Ti₃Hf₄N₈ (401̄) (C2/m) by ML-r²SCAN -> E_surf 1.49 J m-2